According to ML-r2SCAN, Ba4AgRu3 (P4/mmm, no. 123) has a smallest principal plasma frequency of 1.88 eV.
At the ML-r2SCAN level, TiTaWRh (P4mm) shows a smallest principal plasma frequency of 3.05 eV.
According to ML-r2SCAN, Co5PdAl6 (Cmmm, no. 65) has a smallest principal plasma frequency of 3.52 eV.
According to ML-r2SCAN, V4CNS2 (P-3m1) has a smallest principal plasma frequency of 1.78 eV.
According to ML-r2SCAN, Tm2Ti6CoPd16Se2 (P-62m, no. 189) has a smallest principal plasma frequency of 1.42 eV.
According to ML-r2SCAN, Ba3Ca2YZn6Ge6 (P4mm, no. 99) has a smallest principal plasma frequency of 0.60 eV.
According to ML-r2SCAN+rVV10, YHgTc2Pt8 (P-3m1, no. 164) has a smallest principal plasma frequency of 2.28 eV.
According to ML-r2SCAN, Co3Ni2Ca (P4/mmm, no. 123) has a smallest principal plasma frequency of 3.54 eV.
At the ML-r2SCAN level, Ca2CAl3 (Cm, no. 8) shows a smallest principal plasma frequency of 2.27 eV.
According to ML-r2SCAN, Ga3PC3 (I4/mmm) has a smallest principal plasma frequency of 2.44 eV.
At the ML-r2SCAN level, InGaAg2 (P4/mmm) shows a smallest principal plasma frequency of 8.17 eV.
At the ML-r2SCAN level, Ca2Fe2CAs2 (C2/m, no. 12) shows a smallest principal plasma frequency of 0.52 eV.